amorphous Si74K13Al9B4 oxide by ML-r2SCAN with HSE06's shift (remark: a learned potential made the glass; this method failed a lab check) -> predicted Tauc gap 7.02 eV
In4Au3Tl (P4/mmm, no. 123) by ML-r²SCAN -> plasma frequency 7.14 eV